Calculated results with some random noise added

Within approximate HSE06, the Li_Ga substitutional defect as a nearest neighbour of a single Li atom replacing Ga in wurtzite GaN (remark: Li_Ga–Li_Ga(-4) may not be converged) is found to have a pair binding energy (Li_Ga(-2) + Li_Ga(-2) → Li_Ga–Li_Ga(-4)) of -1.71 eV.
Within approximate r2SCAN, Ag_i(+1) in InGaZnO4 (ordered crystalline) is found to have a migration energy (along [0 1 0]) of 0.17 eV.
A single Sc atom replacing Hf with a single O vacancy as its nearest neighbour in monoclinic HfO2 (P21/c) was studied in approximate HSE06, where its transition level below conduction band (0/-1) equals 0.89 eV.
Mg migration by the vacancy mechanism in ZnO (P63mc) (wurtzite, on Zn's site, paired with a vacancy of Zn, charge -2) was studied in approximate HSE06, where its migration barrier (within the (0 0 1) plane) equals 0.94 eV.
Within approximate HSE06, the S_As-S_As complex in zinc-blende GaAs (remark: the host may rearrange around S_As–S_As(0)) is found to have an equilibrium binding energy at the conduction band's bottom of -0.13 eV.
The As_C-Be_C pair in C (Fd-3m) was studied in approximate HSE06, where its fixed-charge binding energy (q = +1) equals 2.64 eV.
Within approximate HSE06, a single Zr atom replacing Al in the first coordination shell of Zr on the Al sublattice in wurtzite AlN is found to have a ε(+2/+1) measured down from the conduction band edge of 1.46 eV.
A nearest-neighbor pair of hafnium on the aluminum site and substitutional hafnium on the aluminum sublattice in rhombohedral LaAlO3 (R-3c) was studied in approximate HSE06 (remark: the host may rearrange around Hf_Al–Hf_Al(0)), where its energy of the +2/0 transition above the valence band top equals 5.16 eV.
Interstitial vanadium diffusion in rock salt magnesium monoxide (#225) (+2 charge state, unpaired electrons: 3) was studied in approximate r²SCAN (remark: In r2SCAN a form with the displaced host atom further from the guest, or the host further rearranged, lies up to 0.2 eV below the lowest compact form), where its migration barrier (in all three dimensions) equals 1.34 eV.
Cl on Te's site next to Ga on Cd's site in zinc-blende CdTe was studied in approximate HSE06, where its transition level above valence band (+2/0) equals 1.03 eV.
Within approximate HSE06, N on the O site beside a F_O substitution in bixbyite In2O3 is found to have a +1/0 level relative to the VBM of 1.65 eV.
Within approximate HSE06, B on C's site next to a vacancy of C in 4H-SiC is found to have a defect-pair binding energy for B_C(-1) + v_C(+1) → B_C–v_C(0) of 1.58 eV.